Estimates, from a fitted model

# ML-estimated atomic volume [Å³ per atom]; ML-estimated coefficient of thermal conductivity [W/(cm K)]; ML-estimated rigidity modulus [GPa]
Na$_{0.65}$In$_{0.96}$Sn$_{1.35}$O$_{4}$, 12.4 0.044 63
Ag$_{3}$Mo$_{4}$O$_{22}$P$_{4}$, 12.7 0.019 31.6
OV$_{3}$, 11.5 0.12 93
Dy$_{4}$P$_{3}$ (I$\bar{4}$3d, no. 220), 23 0.052 45.4
Na$_{2}$Co$_{2.7}$Fe$_{0.3}$H$_{6}$S$_{3}$O$_{16}$, 10.2 0.022 26.7
SrTb2EuZnO6, 14.0 0.021 63
C$_{7}$F$_{4}$NP, 13.6 0.027 4.61
Cu$_{4}$Dy$_{4}$Na$_{2}$S$_{9}$, 19.9 0.012 32.0
K8Ba2Ce2LuCo2, 52 0.039 3.48
CdGeKN$_{2}$, 16.0 0.049 46.3
Sb$_{7}$V$_{3}$, 21 0.032 37.0
Na4Sc2C5O15, 11.3 0.031 30.1
Br$_{14}$GaSi$_{2}$Yb, 34 0.0066 5.2
K$_{2}$Co$_{0.1}$Mo$_{0.9}$H$_{2}$O$_{3}$F$_{4}$ (P2$_{1}$2$_{1}$2$_{1}$, no. 19), 14.3 0.011 10.9
AsH$_{6}$Li$_{5}$Mo$_{8}$O$_{32}$, 12.7 0.018 20.8
Na$_{7}$PSe$_{6}$, 25 0.009 11.0